crystal; symmetry; method; effective mass of electrons [m0]
K₂Ta₂Ge₂W₂S₁₅; P1; ML-r2SCAN+rVV10; 3